Estimated by a model fitted to DFT

Ta(110) on a ZnSe(111)B substrate was studied in surrogate r2SCAN+rVV10 (remark: this method failed a lab check: work of separation), where its work of separation (WoS) equals 2.42 J/m2. I-42d ZnGeAs2(110) on Pnma Sr2Sn(001) was studied in surrogate r2SCAN+rVV10, where its work of separation (WoS) equals 1.28 J/m2. Within surrogate r2SCAN+rVV10, Al(111) on WO3(−101) (monoclinic tungsten trioxide structure) (remark: this method failed a lab check: a work of adhesion's change between two substrates) is found to have an interfacial cleavage energy of 1.18 J/m2. Within surrogate r2SCAN+rVV10, Mo3Si(110) on a PdCoO2(0001) substrate is found to have a work of separation (WoS) of 5.27 J/m2. Within surrogate r2SCAN+rVV10, LaBi(100) on an AlTaO4(010) substrate (remark: this method failed a lab check: work of separation) is found to have a work of separation (WoS) of 1.59 J/m2. Within surrogate r2SCAN+rVV10, Pm-3m MgAu(110) on Pm-3m NbIr3(100) is found to have a work of separation (WoS) of 3.37 J/m2. Within surrogate r2SCAN+rVV10, V6Si5(110) on a Pd(100) substrate is found to have a work of separation (WoS) of 4.63 J/m2. NdSe(100) on a Ba2Bi2O5(011) substrate was studied in surrogate r2SCAN+rVV10 (remark: this method failed a lab check: work of separation), where its work of separation (WoS) equals 1.12 J/m2. Within surrogate r2SCAN+rVV10, hexagonal Co(0001) on a cubic HfO2(111) substrate (remark: this method failed a lab check: work of separation) is found to have a work of separation (WoS) of 1.12 J/m2. Within surrogate r2SCAN+rVV10, ZrW2(111) on a PdSb2(100) substrate is found to have a work of separation (WoS) of 3.38 J/m2. Within surrogate r2SCAN+rVV10, Pm-3m LaSn3(110) on Pm-3m ScPt3(100) is found to have a work of separation (WoS) of 3.1 J/m2. cubic La(111) on a PbTi3O7(001) substrate was studied in surrogate r2SCAN+rVV10 (remark: this method failed a lab check: work of separation), where its work of separation (WoS) equals 2.64 J/m2. I4/mmm In(001) on P6/mmm NbAu2(10-11) was studied in surrogate r2SCAN+rVV10, where its work of separation (WoS) equals 2.17 J/m2. Ti2AlN(0001) on a Co2MnGe(111) substrate was studied in surrogate r2SCAN+rVV10, where its work of separation (WoS) equals 5.25 J/m2. Within surrogate r2SCAN+rVV10, R-3m Tl2O(0001) on R-3m KDyS2(10-14) is found to have a work of separation (WoS) of 0.38 J/m2. CeO2(110) on a BeF2(01-11) substrate was studied in surrogate r2SCAN+rVV10, where its work of separation (WoS) equals 0.95 J/m2.